Surrogate-model predictions

| Crystal | Theory | Remark | Result |
|---|---|---|---|
| cubic LaNi2(100) covered by fcc Rh(110) | ML-r²SCAN+rVV10 | - | work of separation (WoS) 4.32 J m-2 |
| Ir(111) bonded to Ta-terminated TaN(10−11) (tungsten carbide structure) | ML-r²SCAN+rVV10 | this method has passed no lab check, and failed one on pairs that react | interfacial cleavage energy 5.17 J m-2 |
| orthorhombic LaAsTe(101) covered by hexagonal Sm(0001) | ML-r²SCAN+rVV10 | this method failed a lab check: work of separation | work of separation (WoS) 1.46 J m-2 |
| hexagonal MoN(10-10) covered by tetragonal BaNb4O6(100) | ML-r²SCAN+rVV10 | - | work of separation (WoS) 3.55 J m-2 |
| B2 VTc(111) covered by C15 MgCu2(111) | ML-r²SCAN+rVV10 | - | work of separation (WoS) 3.55 J m-2 |
| CsCl-type NdZn(100) covered by hexagonal Ti(0001) | ML-r²SCAN+rVV10 | - | work of separation (WoS) 3.14 J m-2 |
| monoclinic Ga2O3(100) covered by α-Pa(110) | ML-r²SCAN+rVV10 | this method failed a lab check: work of separation | work of separation (WoS) 2.59 J m-2 |
| TaN(10-10) (P-6m2) covered by tetragonal NbTe4(111) | ML-r²SCAN+rVV10 | - | work of separation (WoS) 0.5 J m-2 |
| tetragonal AlInAs2(100) [zincblende (110)] covered by rhombohedral CuRhO2(01-12) | ML-r²SCAN+rVV10 | - | work of separation (WoS) 2 J m-2 |
| cubic TbHg(110) covered by orthorhombic TiSi(001) | ML-r²SCAN+rVV10 | - | work of separation (WoS) 2.31 J m-2 |
| body-centered tetragonal In(110) covered by orthorhombic HfSi2(001) | ML-r²SCAN+rVV10 | - | work of separation (WoS) 1.5 J m-2 |
| tetragonal AlInP2(100) [zincblende (110)] covered by fcc Cu(110) | ML-r²SCAN+rVV10 | this method failed a lab check: work of separation | work of separation (WoS) 1.84 J m-2 |